Estimated by a model fitted to DFT

P63/mmc La(0001) on Pnma CaSnO3(001) was studied in estimated r2SCAN+rVV10 (remark: this method failed a lab check: work of separation), where its separation work equals 3.63 J m⁻². hexagonal YB2(11-20) on top of orthorhombic Hf3AlN(010) was studied in estimated r2SCAN+rVV10, where its separation work equals 3.08 J m⁻².